Surrogate-model predictions

ML-r2SCAN+rVV10 gives the CuSe2(101) (Pnnm)/Ag3Sn(001) (Pmmn) interface a work of separation of 0.87 J/m².